ML estimates for materials that may not exist.

1. Ir(111) on TiC(001) (rock salt structure): ML-r2SCAN+rVV10 (remark: this method failed a lab check) work of adhesion (at most twice the metal's surface energy) 3.52 J/m²
2. Pd(001) in contact with KBr(001): ML-r2SCAN+rVV10 (remark: this method failed a lab check) work of adhesion (at most twice the metal's surface energy) 0.63 J/m²
3. Ru(0001) in contact with WB(110): ML-r2SCAN+rVV10 (remark: this method failed a lab check) work of adhesion (at most twice the metal's surface energy) 4.71 J/m²
4. Zn(0001) in contact with LiYF<sub>4</sub>(112): ML-r2SCAN+rVV10 (remark: this method failed a lab check) work of adhesion (at most twice the metal's surface energy) 0.314 J/m²
5. Bi(0001) in contact with HfGeO<sub>4</sub>(001): ML-r2SCAN+rVV10 (remark: this method failed a lab check) work of adhesion (at most twice the metal's surface energy) 0.317 J/m²
6. Au(111) on KCl(001) (rock salt structure): ML-r2SCAN+rVV10 (remark: this method failed a lab check) work of adhesion (at most twice the metal's surface energy) 0.385 J/m²
7. Pt(001) in contact with NiSi(011): ML-r2SCAN+rVV10 (remark: this method failed a lab check) work of adhesion (at most twice the metal's surface energy) 4.44 J/m²
8. Sn(100) in contact with Ga-terminated Ti<sub>2</sub>GaC(0001): ML-r2SCAN+rVV10 (remark: this method failed a lab check) work of adhesion (at most twice the metal's surface energy) 1.21 J/m²
9. Y(0001) in contact with NiSi(011): ML-r2SCAN+rVV10 (remark: this method failed a lab check) work of adhesion (at most twice the metal's surface energy) 2.39 J/m²
10. Cu<sub>3</sub>Au(111) in contact with HfSiO<sub>4</sub>(100): ML-r2SCAN+rVV10 (remark: this method failed a lab check) work of adhesion (at most twice the metal's surface energy) 0.78 J/m²
11. Fe(110) on ZrO2(110) (polar orthorhombic hafnia structure): ML-r2SCAN+rVV10 (remark: this method failed a lab check) work of adhesion (at most twice the metal's surface energy) 1.90 J/m²
12. Sn(100) on NaTaO3(001) (orthorhombic perovskite structure): ML-r2SCAN+rVV10 (remark: this method failed a lab check) work of adhesion (at most twice the metal's surface energy) 0.53 J/m²
13. Au(001) in contact with S-terminated Ti<sub>2</sub>SC(0001): ML-r2SCAN+rVV10 (remark: this method failed a lab check) work of adhesion (at most twice the metal's surface energy) 1.43 J/m²
14. Os(0001) in contact with BaO-terminated BaSnO<sub>3</sub>(001): ML-r2SCAN+rVV10 (remark: this method failed a lab check) work of adhesion (at most twice the metal's surface energy) 0.81 J/m²
15. V(110) in contact with TaN-terminated Ta<sub>2</sub>N(−12−11): ML-r2SCAN+rVV10 (remark: this method failed a lab check) work of adhesion (at most twice the metal's surface energy) 4.77 J/m²
16. Ba(110) on Ca-ended CaZrO3(010) (orthorhombic perovskite structure): ML-r2SCAN+rVV10 (remark: this method failed a lab check) work of adhesion (at most twice the metal's surface energy) 0.78 J/m²
17. Cd(0001) in contact with Al-terminated Ti<sub>2</sub>AlN(0001): ML-r2SCAN+rVV10 (remark: this method failed a lab check) work of adhesion (at most twice the metal's surface energy) 0.93 J/m²
18. Tl(0001) in contact with C54-type TiSi<sub>2</sub>(001): ML-r2SCAN+rVV10 (remark: this method failed a lab check) work of adhesion (at most twice the metal's surface energy) 0.93 J/m²
19. Zn(0001) in contact with Zr-terminated CaZrO<sub>3</sub>(010): ML-r2SCAN+rVV10 (remark: this method failed a lab check) work of adhesion (at most twice the metal's surface energy) 0.79 J/m²
20. Ca(001) in contact with La<sub>2</sub>SiO<sub>5</sub>(−101): ML-r2SCAN+rVV10 (remark: this method failed a lab check) work of adhesion (at most twice the metal's surface energy) 0.96 J/m²
21. Rh(111) in contact with OsB<sub>2</sub>(210): ML-r2SCAN+rVV10 (remark: this method failed a lab check) work of adhesion (at most twice the metal's surface energy) 4.11 J/m²
22. Ga(010) on CaCO3(10−14) (calcite structure): ML-r2SCAN+rVV10 (remark: this method failed a lab check) work of adhesion (at most twice the metal's surface energy) 0.455 J/m²
23. Sb(0001) in contact with LaGaO<sub>3</sub>(100): ML-r2SCAN+rVV10 (remark: this method failed a lab check) work of adhesion (at most twice the metal's surface energy) 0.399 J/m²
24. V(110) in contact with Ca-terminated CaSnO<sub>3</sub>(010): ML-r2SCAN+rVV10 (remark: this method failed a lab check) work of adhesion (at most twice the metal's surface energy) 1.72 J/m²